K (110)–MoC (10−10) interface | ML-r2SCAN+rVV10 (remark: this method failed a lab check) | ideal work of separation (W_sep) 1.38 J m⁻²
Os(0001) on V-ended V3Si(001) (A15 structure) | ML-r2SCAN+rVV10 (remark: this method failed a lab check) | ideal work of separation (W_sep) 5.20 J m⁻²
Na (110)–Al-terminated Ta2AlC (0001) interface | ML-r2SCAN+rVV10 (remark: this method failed a lab check) | ideal work of separation (W_sep) 1.21 J m⁻²
Ta (110)–N-terminated MoN (11−20) interface | ML-r2SCAN+rVV10 (remark: this method failed a lab check) | ideal work of separation (W_sep) 4.47 J m⁻²
Ir (111)–Ni2Si (101) interface | ML-r2SCAN+rVV10 (remark: this method failed a lab check) | ideal work of separation (W_sep) 4.51 J m⁻²
Co (0001)–Ta2O5 (110) interface | ML-r2SCAN+rVV10 (remark: this method failed a lab check) | ideal work of separation (W_sep) 1.30 J m⁻²
Zn (0001)–Pd2Si (11−21) interface | ML-r2SCAN+rVV10 (remark: this method failed a lab check) | ideal work of separation (W_sep) 1.98 J m⁻²
Cu (001)–NbC (001) interface | ML-r2SCAN+rVV10 (remark: this method failed a lab check) | ideal work of separation (W_sep) 2.39 J m⁻²
Tl (0001)–ZnO (10−10) interface | ML-r2SCAN+rVV10 (remark: this method failed a lab check) | ideal work of separation (W_sep) 0.84 J m⁻²
Bi(0001) on N-ended Ta2N(11−21) (ε-Fe2N structure) | ML-r2SCAN+rVV10 (remark: this method failed a lab check) | ideal work of separation (W_sep) 0.67 J m⁻²
Sn(100) on Ti2N(101) (anti-rutile structure) | ML-r2SCAN+rVV10 (remark: this method failed a lab check) | ideal work of separation (W_sep) 2.40 J m⁻²
V(110) on Pt-ended PtCoO2(0001) (delafossite structure) | ML-r2SCAN+rVV10 (remark: this method failed a lab check) | ideal work of separation (W_sep) 6.59 J m⁻²